{"formula": "KCu3TiSe4", "sg": "P2_1/m, monoclinic", "xc": "ML-r2SCAN + SOC", "valence-band spin-splitting coefficient α [eV Å]": 0.000}
{"formula": "La2Sc2ZnCdS8", "sg": "P-1, triclinic", "xc": "ML-r2SCAN + SOC", "valence-band spin-splitting coefficient α [eV Å]": 0.000}